{"compound": "lithium tantalum tungsten nitride (LiTaWN4)", "space_group": "#2", "method": "ML-r²SCAN", "hole polaron mass [m_e]": 1.85}
{"compound": "O2Pr2Se", "space_group": "#164", "method": "ML-r²SCAN", "hole polaron mass [m_e]": 1.59}